Neural-network predictions for possibly hypothetical materials (not calculations).

1. CaPtIn2 (Cmcm): ML-r²SCAN magnetic moment 0.000 μB/atom
2. BNd2AlO6 (No. 15), at 300 K: ML-r²SCAN median lifetime of heat-carrying phonons 8.3 ps
3. Ca2Sn3O8 (calcium tin oxide) (No. 166): ML-r2SCAN+rVV10 valence-band density-of-states effective mass 10.6 mₑ
4. HfSrZn4 intermetallic (No. 71), neutral Sr-site vacancy, Sr-rich: ML-r²SCAN energy of formation with atoms fixed at their unrelaxed positions 2.83 eV